All results below come from a machine-learned surrogate that estimates what the named method would give; none is a calculation or measurement. Some random noise has been added.

Note on Bi on Ga's site next to interstitial Ru in zinc-blende GaAs (F-43m): binding energy Eb (neutral defects, isolated defects minus complex) with ML-estimated DFT-HSE06 is about 0.8 eV.
The predicted E_bind (positive means attraction) for neutral defects for a Cu–Si defect pair (Cuᵢ–Si_Ge) in α-germanium, using ML-estimated DFT-HSE06, is 0.4 eV.
ML-estimated DFT-HSE06 puts the E_b (neutral defects, energy released on pairing) for the S-Ni pair (SSi–NiSi) in zinc-blende Si0.5Ge0.5 (an ordered alloy) at 1.8 eV.
For a pair made of a substitutional Sb impurity at the O site and a substitutional vanadium impurity at the Ti site in anatase titanium dioxide, the ML-estimated DFT-HSE06 binding energy (positive if they attract) (between neutral defects) is about 2.37 eV.
Modelling Mo at an interstitial site complexed with Al at an interstitial site in diamond cubic silicon with ML-estimated DFT-HSE06, one finds that the E$_{bind}$ for neutral pair from neutral constituents (positive = bound) is about 0.8 eV.
For a layer of Sb(0001) on a substrate of Hf-terminated aluminium diboride-structured HfB<sub>2</sub>(0001) with 10.8 F atoms per square nanometre sandwiched between them (remark: this method has passed no lab check, and failed one on pairs that react), the ML-estimated r²SCAN+rVV10 impurity-modified work of separation is about 0.3 J/m².
Note on Ta(110) bonded to rock salt-structured TiN(110) with an amount of N equivalent to 1.09 ML in between (remark: not checked against measurements): relaxed work of separation (impurity left on the energetically preferred surface) with ML-estimated DFT-r2SCAN is about 0.95 J/m².
Property: pair binding energy (neutral pair from neutral constituents, > 0 is attractive); system: C incorporated on the As sublattice paired with Ba incorporated on the Al sublattice in AlAs; ML-estimated DFT-HSE06 value: 0.7 eV.
The interface segregation energy that ML-estimated DFT-r2SCAN assigns to the Mg_Ge substitutional defect at the buried interface of Y<sub>3</sub>Si<sub>5</sub>-covered Ge(110) (remark: an idealized interface) is -1.7 eV.
System: a film of Pb(001) on ζ-Fe2N-structured Mo<sub>2</sub>C(101) with Cl impurities at 9.4e14 cm⁻² at the interface (remark: not checked against measurements); functional: ML-estimated DFT-r2SCAN; work of adhesion (energy per area to part the interface into relaxed surfaces, leaving the impurity where the energy is lower): 0.03 J/m².
Modelling Ca on Ge's site next to Fe on Si's site in zinc-blende SiGe (F-43m, an ordered alloy) with ML-estimated DFT-HSE06, one finds that the binding energy (> 0 is attractive) for neutral defects is 1.9 eV.
The ML-estimated DFT-HSE06 prediction for the binding energy (positive = bound) for neutral defects of a complex of lithium replacing gallium and a zinc self-interstitial in IGZO (P2/m, #10, ordered arrangement of the alloy atoms) is 4.35 eV.
Using ML-estimated DFT-r2SCAN, we find that the work of adhesion (energy per area to part the interface into relaxed surfaces, leaving the impurity where the energy is lower) for anti-CdI2-structured Ta<sub>2</sub>C(01-11) coated with Sr(111), with a sheet density of 5.0e14 O atoms per cm² at the boundary (remark: not checked against measurements) is 1.17 J/m².
The ML-estimated DFT-r2SCAN functional places the segregation energy (final minus initial energy as the dopant leaves the semiconductor interior for the best interface site) for one Ti atom in an interstitial position at the buried interface of TaRh<sub>3</sub> (relaxed from COD 1537859)-covered Si(001) (remark: an idealized interface) at -1.9 eV.
